Approximate values: calculated results with some random noise added.

Note on the GaAsP (P content 81.25%)/GaAsP (P content 43.75%) heterojunction on a (001) GaAs0.375P0.625 substrate: conduction-band edge of GaAs0.5625P0.4375 above that of GaAs0.1875P0.8125 with approximate HSE06 + SOC is about 0.04 eV.
Q: What is the approximate HSE06 + SOC conduction-band edge of GaAs0.875P0.125 above that of GaAs for the GaAs/GaAsP (P content 12.5%) heterojunction on a (001) In0.1875Al0.8125P substrate? A: about -0.02 eV.
Modelling the In0.625Al0.375As0.75P0.25/In0.4375Al0.3125Ga0.25As heterojunction on a (001) InP substrate with approximate HSE06 + SOC, one finds that the conduction-band edge of In0.4375Al0.3125Ga0.25As above that of In0.625Al0.375As0.75P0.25 is about -0.24 eV.
We consider the In0.25Ga0.75As0.875Sb0.125/GaAs heterojunction on a (001) In0.6875Al0.3125P substrate, for which the approximate HSE06 + SOC conduction-band edge of GaAs above that of In0.25Ga0.75As0.875Sb0.125 is about 0.1 eV.
According to approximate HSE06 + SOC, the conduction-band edge of AlAs above that of Al0.5Ga0.5As for the AlGaAs (Al content 50%)/AlAs heterojunction on a (001) In0.0625Al0.9375P substrate equals about -0.4 eV.
The approximate dielectric-dependent hybrid + SOC number for the conduction-band edge of Ba0.5Sr0.5HfO3 above that of BaTiO3 of the BaTiO3/Ba0.5Sr0.5HfO3 heterojunction on a (001) Ba0.5Ca0.5HfO3 substrate (remark: this method failed a lab check: barrier for electrons) is about 2.13 eV.
Going by approximate HSE06 + SOC, the conduction-band edge of In0.875Al0.125As0.5625P0.4375 above that of InAs0.0625P0.9375 for the InAsP (P content 93.75%)/In0.875Al0.125As0.5625P0.4375 heterojunction on a (001) InP substrate should be -0.07 eV.
Result for the Ba0.5Ca0.5Sn0.5Ti0.5O3/La0.5Y0.5ScO3 heterojunction on a (001) SrHf0.25Ti0.75O3 substrate (remark: this method failed a lab check: barrier for electrons), approximate dielectric-dependent hybrid + SOC level, conduction-band edge of La0.5Y0.5ScO3 above that of Ba0.5Ca0.5Sn0.5Ti0.5O3: 1.90 eV.
If approximate HSE06 + SOC is used for the InGaAs (In content 31.25%)/In0.5Al0.125Ga0.375As0.6875Sb0.3125 heterojunction on a (001) InP substrate, the resulting conduction-band edge of In0.5Al0.125Ga0.375As0.6875Sb0.3125 above that of In0.3125Ga0.6875As is 0.47 eV.
For the GaAsSb (Sb content 6.25%)/AlGaAs (Al content 43.75%) heterojunction on a (110) GaAs substrate, the approximate HSE06 + SOC conduction-band edge of Al0.4375Ga0.5625As above that of GaAs0.9375Sb0.0625 is 0.12 eV.
Method: approximate HSE06 + SOC; property: conduction-band edge of Al0.375Ga0.625N above that of In0.125Al0.625Ga0.25N; structure: In0.125Al0.625Ga0.25N/Al0.375Ga0.625N on GaN(0001); value: -0.02 eV.
Result for the SiGe (Ge content 18.75%)/SiGe (Ge content 34.375%) heterojunction on a (001) Si0.75Ge0.25 substrate, approximate HSE06 + SOC level, conduction-band edge of Si0.65625Ge0.34375 above that of Si0.8125Ge0.1875: 0.1 eV.
Approximate HSE06 + SOC conduction-band edge of In0.75Al0.25As0.4375Sb0.5625 above that of In0.9375Al0.0625As for the InAlAs (In content 93.75%)/In0.75Al0.25As0.4375Sb0.5625 heterojunction on a (001) GaSb substrate: 0.61 eV.
Approximate HSE06 + SOC puts the conduction-band edge of In0.625Al0.375P above that of In0.5625Al0.4375As0.4375P0.5625 for In0.5625Al0.4375As0.4375P0.5625/In0.625Al0.375P on GaAs(001) at about 0.16 eV.
With exchange and correlation described by approximate HSE06 + SOC, the conduction-band edge of MgSe0.9375Te0.0625 above that of Hg0.5625Cd0.4375S for Hg0.5625Cd0.4375S/MgSe0.9375Te0.0625 on InP(001) is about 1.60 eV.
If you need the conduction-band edge of In0.125Al0.1875Ga0.6875As above that of GaAs for the GaAs/In0.125Al0.1875Ga0.6875As heterojunction on a (001) GaAs substrate, approximate HSE06 + SOC gives 0.0 eV.
